Estimated by a model fitted to DFT

{"formula": "β-Ga₂O₃", "case": "Ta_Ga–N_O complex", "xc": "ML-DFT-HSE06", "pair binding energy (N_O⁻ + Ta_Ga²⁺ -> (N_O–Ta_Ga)⁺, isolated defects minus complex) [eV]": 1.27}
{"formula": "InGaZnO4", "sg": "P2/m", "case": "Ga on Zn's site next to Na on Zn's site, an ordered alloy", "xc": "surrogate DFT-HSE06", "pair binding energy (EF at the CBM, isolated defects minus complex) [eV]": 0.45}
{"formula": "anatase TiO2", "sg": "I41/amd", "case": "Sc on Ti's site next to interstitial Co", "xc": "ML-DFT-HSE06", "pair binding energy (Sc_Ti⁻ + Coᵢ³⁺ -> (Sc_Ti–Coᵢ)²⁺, isolated defects minus complex) [eV]": 0.43}
{"formula": "4H-SiC", "case": "Si-site vanadium neighboring Si-site S", "xc": "ML-DFT-HSE06", "pair binding energy (S_Si⁺ + vanadium_Si⁰ -> (S_Si–vanadium_Si)⁺, isolated defects minus complex) [eV]": 1.15}
{"formula": "CaF₂", "sg": "Fm3̄m", "case": "Ta_Ca–Ta_Ca complex", "xc": "ML-estimated DFT-HSE06", "pair binding energy (neutral defects, isolated defects minus complex) [eV]": 1.4}
{"formula": "hafnon (HfSiO₄)", "case": "Y_Si–Cd_Si complex", "xc": "ML-predicted DFT-HSE06", "pair binding energy (EF at the CBM, isolated defects minus complex) [eV]": -0.66}
{"formula": "monoclinic HfO₂", "sg": "P2₁/c", "case": "Niᵢ–Zr_Hf complex", "xc": "ML-estimated DFT-HSE06", "pair binding energy (neutral defects, isolated defects minus complex) [eV]": 0.11}
{"formula": "BN", "sg": "F4̄3m", "case": "Na_B–In_B complex", "xc": "ML-predicted DFT-HSE06", "pair binding energy (neutral defects, isolated defects minus complex) [eV]": 1.06}
{"formula": "2H-WSe2", "sg": "P63/mmc", "case": "Mo on W's site next to Si on W's site", "xc": "ML-predicted DFT-HSE06", "pair binding energy (EF at midgap, isolated defects minus complex) [eV]": -0.13}
{"formula": "periclase (MgO)", "case": "V_Mg–Zn_Mg complex", "xc": "surrogate DFT-HSE06", "pair binding energy (Zn_Mg⁰ + V_Mg²⁻ -> (Zn_Mg–V_Mg)²⁻, isolated defects minus complex) [eV]": 0.14}
{"formula": "diamond cubic Si", "sg": "Fd3̄m", "case": "Pt_Si–Ag_Si complex", "xc": "ML-predicted DFT-HSE06", "pair binding energy (EF at the CBM, isolated defects minus complex) [eV]": 1.39}
{"formula": "β-Si₃N₄", "case": "Oᵢ–Nb_Si complex", "xc": "ML-predicted DFT-HSE06", "pair binding energy (EF at the CBM, isolated defects minus complex) [eV]": -0.1}
{"formula": "ZnTe", "sg": "F4̄3m", "case": "Nᵢ–Li_Zn complex", "xc": "estimated DFT-HSE06", "pair binding energy (Li_Zn⁻ + Nᵢ⁻ -> (Li_Zn–Nᵢ)²⁻, isolated defects minus complex) [eV]": -0.24}
{"formula": "rhombohedral LaAlO3", "sg": "R-3c", "case": "Be on Al's site next to interstitial F", "xc": "ML-DFT-HSE06", "pair binding energy (Be_Al⁻ + Fᵢ⁻ -> (Be_Al–Fᵢ)²⁻, isolated defects minus complex) [eV]": 0.13}
{"formula": "monoclinic ZrO₂", "case": "Beᵢ–V_O complex", "xc": "ML-predicted DFT-HSE06", "pair binding energy (V_O⁻ + Beᵢ⁻ -> (V_O–Beᵢ)²⁻, isolated defects minus complex) [eV]": 1.2}
{"formula": "rutile SnO₂", "sg": "P4₂/mnm", "case": "Niᵢ–Mg_Sn complex", "xc": "ML-predicted DFT-HSE06", "pair binding energy (neutral defects, isolated defects minus complex) [eV]": 5.21}
{"formula": "zinc-blende GaAs", "sg": "F-43m", "case": "As on Ga's site next to interstitial Co", "xc": "surrogate DFT-HSE06", "pair binding energy (As_Ga⁰ + Coᵢ⁺ -> (As_Ga–Coᵢ)⁺, isolated defects minus complex) [eV]": 0.45}
{"formula": "cubic BAs", "sg": "F-43m", "case": "Nb on B's site next to interstitial Mn", "xc": "ML-predicted DFT-HSE06", "pair binding energy (Nb_B⁺ + Mnᵢ⁺ -> (Nb_B–Mnᵢ)²⁺, isolated defects minus complex) [eV]": 0.06}
{"formula": "diamond-cubic Ge", "sg": "Fd3̄m", "case": "Feᵢ–P_Ge complex", "xc": "surrogate DFT-HSE06", "pair binding energy (neutral defects, isolated defects minus complex) [eV]": 0.06}
{"formula": "hexagonal La2O3", "sg": "P-3m1", "case": "S on O's site next to interstitial Cu", "xc": "surrogate DFT-HSE06", "pair binding energy (S_O²⁺ + Cuᵢ⁺ -> (S_O–Cuᵢ)³⁺, isolated defects minus complex) [eV]": 0.15}
{"formula": "ZrHfO₄", "sg": "Pc", "case": "Oᵢ–V_Zr complex, compositionally ordered alloy", "xc": "ML-estimated DFT-HSE06", "pair binding energy (V_Zr²⁻ + Oᵢ⁰ -> (V_Zr–Oᵢ)²⁻, isolated defects minus complex) [eV]": 1.98}
{"formula": "α-quartz GeO₂", "case": "P_Ge–Cl_O complex", "xc": "ML-DFT-HSE06", "pair binding energy (Cl_O⁺ + P_Ge⁺ -> (Cl_O–P_Ge)²⁺, isolated defects minus complex) [eV]": -1}
{"formula": "wurtzite GaN", "case": "Cᵢ–Na_Ga complex", "xc": "ML-DFT-HSE06", "pair binding energy (EF at the VBM, isolated defects minus complex) [eV]": 2.14}
{"formula": "CuAu-type GaInAs₂", "case": "Sc_Ga–K_Ga complex, compositionally ordered alloy", "xc": "surrogate DFT-HSE06", "pair binding energy (EF at midgap, isolated defects minus complex) [eV]": 0.05}
{"formula": "zinc-blende SiGe", "sg": "F4̄3m", "case": "Se_Ge–C_Si complex, compositionally ordered alloy", "xc": "ML-estimated DFT-HSE06", "pair binding energy (C_Si⁰ + Se_Ge²⁺ -> (C_Si–Se_Ge)²⁺, isolated defects minus complex) [eV]": -0.14}
{"formula": "molybdenite (MoS₂)", "sg": "P6₃/mmc", "case": "Naᵢ–C_S complex", "xc": "estimated DFT-HSE06", "pair binding energy (C_S²⁻ + Naᵢ⁺ -> (C_S–Naᵢ)⁻, isolated defects minus complex) [eV]": 1.45}
{"formula": "sinoite (Si₂N₂O)", "case": "Li_Si–B_Si complex", "xc": "estimated DFT-HSE06", "pair binding energy (EF at the CBM, isolated defects minus complex) [eV]": -1.74}
{"formula": "wurtzite BeO", "sg": "P6₃mc", "case": "W_Be–Si_Be complex", "xc": "ML-estimated DFT-HSE06", "pair binding energy (Si_Be⁰ + W_Be⁻ -> (Si_Be–W_Be)⁻, isolated defects minus complex) [eV]": 1.67}
{"formula": "zinc-blende CdTe", "case": "Ga_Cd–F_Te complex", "xc": "ML-estimated DFT-HSE06", "pair binding energy (neutral defects, isolated defects minus complex) [eV]": 0.73}
{"formula": "sapphire (Al₂O₃)", "case": "Oᵢ–Sn_Al complex", "xc": "ML-DFT-HSE06", "pair binding energy (Sn_Al⁺ + Oᵢ²⁻ -> (Sn_Al–Oᵢ)⁻, isolated defects minus complex) [eV]": 1.35}
{"formula": "zinc-blende InP", "sg": "F-43m", "case": "Ga on P's site next to a vacancy of P", "xc": "estimated DFT-HSE06", "pair binding energy (Ga_P⁺ + V_P²⁺ -> (Ga_P–V_P)³⁺, isolated defects minus complex) [eV]": 0.46}
{"formula": "α-quartz SiO₂", "sg": "P3₂21", "case": "Fᵢ–S_O complex", "xc": "surrogate DFT-HSE06", "pair binding energy (S_O⁰ + Fᵢ⁻ -> (S_O–Fᵢ)⁻, isolated defects minus complex) [eV]": 0.57}